These calculated values have been blurred a little, so none is exact.

Note on sulfur occupying Ge or Si lattice sites at the interface of Si₀.₇₅Ge₀.₂₅ on (001)-oriented silicon (areal density 0.84 × 10¹⁴ cm⁻²) (remark: the alloy is an ordered stand-in): interfacial segregation energy (Si bulk reference) with approximate r2SCAN is -0.1 eV.
As for the InAs/GaSb(001) heterojunction with an interfacial Cu interstitial (areal density 1.33 × 10¹⁴ cm⁻²), the interface segregation energy with respect to a bulk-like site in InAs with approximate HSE06 comes out at 0.0 eV.
What does approximate r2SCAN give for the interface segregation energy with respect to a bulk-like site in Al₀.₂₅Ga₀.₇₅As of the Al₀.₂₅Ga₀.₇₅As/GaAs(001) heterojunction with an interfacial Cu interstitial (areal density 0.78 × 10¹⁴ cm⁻²)? about 0.01 eV.
Q: What is the approximate r2SCAN interface segregation energy with respect to a bulk-like site in GaN for Bi in place of N at the interface of In0.25Ga0.75N on GaN(0001) (0.95×10¹⁴ per cm²)? A: about -1.0 eV.
Here the interface segregation energy with respect to a bulk-like site in GaN for the Cd-for-Ga or Cd-for-In substitution at the heterointerface of In₀.₂₅Ga₀.₇₅N on (0001)-oriented GaN (areal density 2.85 × 10¹⁴ cm⁻²) (remark: a nearly equal site gives another shift) is given by approximate HSE06 as -0.20 eV.
In the approximate HSE06 description of Cu as an interstitial at the interface of In0.5Ga0.5P on GaAs(001) (1.56×10¹⁴ per cm²), the interface segregation energy with respect to a bulk-like site in In₀.₅Ga₀.₅P is 0.1 eV.
The approximate r2SCAN prediction for the interfacial segregation energy (Si bulk reference) of aluminum occupying Ge or Si lattice sites at the interface of Si₀.₇₅Ge₀.₂₅ on (001)-oriented silicon (areal density 0.84 × 10¹⁴ cm⁻²) (remark: the alloy is an ordered stand-in) is about -0.15 eV.
Using approximate r2SCAN, we find that the interface segregation energy with respect to a bulk-like site in In₀.₅Ga₀.₅P for substitutional Sb on the P site at the In₀.₅Al₀.₅P/In₀.₅Ga₀.₅P(001) interface (areal density 1.55 × 10¹⁴ cm⁻²) is 0.0 eV.
Going by approximate HSE06, the interfacial segregation energy (Ge bulk reference) for the Na interstitial at the interface between Ge and the Si(110) substrate (areal density 1.59 × 10¹⁴ cm⁻²) should be 0.0 eV.
This section concerns S in place of Ge or Si at the interface of Si0.5Ge0.5 on Si(111) (0.65×10¹⁴ per cm²) (remark: the alloy is an ordered stand-in), whose interface segregation energy with respect to a bulk-like site in Si₀.₅Ge₀.₅ in approximate r2SCAN is about -0.2 eV.
We report the approximate r2SCAN interfacial segregation energy (Si bulk reference) for aluminum occupying Ge or Si lattice sites at the interface of Si₀.₅Ge₀.₅ on (001)-oriented silicon (areal density 1.69 × 10¹⁴ cm⁻²) (remark: the alloy is an ordered stand-in) as about -0.4 eV.
